orthorhombic Rb$_{2}$Be$_{3}$S$_{4}$ [Ibam, #72] by ML-DFT-r2SCAN => ratio of bulk to shear moduli (K/G) 1.57
rhombohedral NdMg$_{2}$Zn$_{9}$ [R$\bar{3}$m, #166] by ML-DFT-r2SCAN => ratio of bulk to shear moduli (K/G) 1.85
rhombohedral Zn(PH$_{6}$)$_{2}$ [R3c, #161] by ML-r2SCAN+rVV10 => ratio of bulk to shear moduli (K/G) 2.09
orthorhombic YPtCu [Pbam, #55] by ML-DFT-r2SCAN => ratio of bulk to shear moduli (K/G) 3.60